Machine-learning estimates, not calculations

surrogate r2SCAN+rVV10 gives a Fm-3m niobium nitride (100)/Pm-3m lead titanate (100) stack (remark: this method failed a lab check: work of separation) an interfacial work of separation of 1.63 J/m².